Hf2Ni2InSb in I-42d, neutral Ni monovacancy (V_Ni), nickel chemical potential at its upper limit by ML-r²SCAN → defect formation energy 2.21 eV
Y9Zr2Sn6Te14 in P-31m, neutral Y monovacancy (V_Y), yttrium chemical potential at its upper limit by ML-r²SCAN → defect formation energy 3.09 eV
ZrRh4B4 in P4_2/nmc, neutral B monovacancy (V_B), boron chemical potential at its upper limit by ML-r²SCAN → defect formation energy 0.39 eV
V3InRu in Cmcm, neutral Ru monovacancy (v_Ru), ruthenium chemical potential at its upper limit by ML-r²SCAN → defect formation energy 2.87 eV
Ba3W2O9 in R-3m, neutral O monovacancy (V_O), oxygen chemical potential at its upper limit by ML-r²SCAN → defect formation energy 5.22 eV
LiYAlVN4 in I-4, neutral N monovacancy (v_N), nitrogen chemical potential at its upper limit by ML-GGA-PBEsol → defect formation energy 3.43 eV
Ag2HgGeTe3Se in Cm, neutral Ag monovacancy (V_Ag), silver chemical potential at its upper limit by ML-r2SCAN+rVV10 → defect formation energy 0.20 eV
ordered NpTe0.25Se0.75 in P6_3/mmc, neutral Te monovacancy (V_Te), tellurium chemical potential at its upper limit by ML-r2SCAN+rVV10 → defect formation energy 4.07 eV
LaBiO3 in R-3c, neutral La vacancy, La-rich by ML-r²SCAN → defect formation energy 9.94 eV
SiC2O6 in Pbcn, neutral O vacancy, O-rich by ML-r²SCAN → defect formation energy 3.99 eV
Ge2BiSbTe4 in R-3m, neutral Sb monovacancy (V_Sb), antimony chemical potential at its upper limit by ML-r²SCAN → defect formation energy 0.20 eV
HfNi2Ag in I4/mmm, neutral Ni monovacancy (V_Ni), nickel chemical potential at its upper limit by ML-r²SCAN → defect formation energy 1.31 eV
LaHf2N3 in P-3m1, neutral N vacancy, N-rich by ML-r²SCAN → defect formation energy 3.87 eV
AgIn2AlO5 in P-6m2, neutral O monovacancy (V_O), oxygen chemical potential at its upper limit by ML-r²SCAN → defect formation energy 3.66 eV
CuHg2AlSe4 in I-4, neutral Cu monovacancy (V_Cu), copper chemical potential at its upper limit by ML-r²SCAN → defect formation energy 0.50 eV
MgIn2SiN4 in Pnma, neutral N monovacancy (V_N), nitrogen chemical potential at its upper limit by ML-r²SCAN → defect formation energy 2.53 eV